Estimates, from a fitted model

For each compound: ML-estimated elastic constant C11 [gigapascals]; ML-estimated atomic volume [Å³]
rhodium nitride Rh0.1N1.9 is 10.6, 16.7
ordered K0.5Rb0.5Br is 34.1, 39
Br2Xe is 14.6, 38
EuS0.75Se0.25 is 119, 27
F2 (P6_3/mmc, no. 194) is 6.7, 15.1
VAlCu2 intermetallic is 170, 13.1
Ti0.75V0.25 intermetallic is 139, 16.6
terbium titanium selenide Tb2Ti2Se7 (Fd-3m, no. 227) is 117, 23
MoSrMn intermetallic is 100, 24
Nb0.86Mo0.14 is 260, 17.7
Nb0.44Mo0.56 intermetallic is 374, 16.5
AuLi intermetallic is 82, 15.1
Fe0.68Ni0.32 intermetallic is 142, 12.0
aluminum scandium nitride Al0.69Sc0.31N is 305, 11.2
Co23Pd54Ir23 intermetallic is 307, 13.8
Ca2GeTe3Cl2 is 49.2, 30
Ga2N3 is 294, 11.3
europium oxide EuO3 (Pm-3m, no. 221) is 191, 12.5
Ti0.7Ni1.3 intermetallic is 257, 12.5
ZnTaO2 (R-3m) is 308, 11.7
Au0.6174Zn9.6726Co2.66 intermetallic is 176, 13.9
CrCoPd intermetallic is 228, 13.0
Rh0.304Co2.736Sb0.88Ta0.08 is 215, 13.5